Estimated by a model fitted to DFT

With ML-predicted r²SCAN+rVV10, we obtain for CoGe2(111) on a Cr3C2(100) substrate a W_sep of 3.6 J m-2. With ML-predicted r²SCAN+rVV10, we obtain for tetragonal MoO2(100) on a TiSe(10-10) substrate a W_sep of 1.44 J m-2. With ML-predicted r²SCAN+rVV10, we obtain for Hf5Si3(0001) on a Mg2Si(111) substrate (remark: this method failed a lab check: work of separation) a W_sep of 2.77 J m-2. With ML-predicted r²SCAN+rVV10, we obtain for I4/mmm Pa(110) on P63mc MoN(11-20) a W_sep of 4.88 J m-2. With ML-predicted r²SCAN+rVV10, we obtain for Pnma IrSi(011) on P63/mmc Mg(0001) a W_sep of 2.39 J m-2. Calculations on Cu2CdGeSe4(001) on a LaOBr(001) substrate with ML-predicted r²SCAN+rVV10 yield a W_sep of 0.36 J m-2. Calculations on R-3m PtCoO2(0001) on P-62m TaN(10-10) with ML-predicted r²SCAN+rVV10 yield a W_sep of 5.87 J m-2. With ML-predicted r²SCAN+rVV10, we obtain for PdCoO2(01-12) on a ZnSiO3(110) substrate (remark: this method failed a lab check: work of separation) a W_sep of 0.99 J m-2.